Rough figures, taken from calculations and perturbed at random.

Our approximate r2SCAN+rVV10 with HSE06 band edges estimate of the valence-band offset (GaTe minus In2Se3-oct) for monolayer In2Se3-oct stacked on monolayer GaTe (remark: this method failed a lab check: barrier for holes) is 0.75 eV.
The approximate HSE number for the migration barrier E_m in the [1 2 -1] direction of Br migration by the interstitial mechanism in LiTaO3 (R3c, rhombohedral, charge +1) is 1.60 eV.
The predicted binding energy of the complex (isolated defects minus complex) for N_O (q = -1) + Sb_Sn (q = +1) ⇌ (N_O-Sb_Sn) (q = 0) for the (Sb_Sn–N_O) defect complex in rutile SnO2, using approximate HSE, is about 0.83 eV.
The approximate HSE number for the bulk-to-interface segregation energy ΔE_seg (In0.5Al0.5As bulk reference) of Cl as an interstitial at the interface of In0.5Al0.5As on In0.5Ga0.5As(001) (1.44×10¹⁴ per cm²) is about 0.0 eV.
Approximate r²SCAN | the Ge/Si0.25Ge0.75(001) heterojunction with an interfacial Ge or Si atom replaced by N (impurity sheet density 1.59×10¹⁴ cm⁻²) (remark: another sort of site lies lower; the alloy is an ordered stand-in) | ΔE (substituting for Ge in Si0.25Ge0.75 atomic layer 2, relative to the main interface site) | 0.0 eV
This section concerns the (H_i–Ga_Zn) defect complex in InGaZnO4 (P2/m, ordered alloy) (remark: at or just beyond a band edge in HSE06), whose (0/2+) thermodynamic transition level above the valence band edge in approximate PBE0 is 4.02 eV.
Method: approximate HSE; property: bulk-to-interface segregation energy ΔE_seg (GaAs bulk reference); structure: the Sc-for-Al or Sc-for-Ga substitution at the heterointerface of Al0.5Ga0.5As on (001)-oriented GaAs (impurity sheet density 1.56×10¹⁴ cm⁻²); value: -0.08 eV.
